These calculated values have been blurred a little, so none is exact

With approximate HSE06, we obtain for the nearest-neighbour pair of Sc on the Hf sublattice and the Si-on-Hf substitution in o-HfO2 in Pca21 a ε(-1/-2) − E_V of 5.18 eV.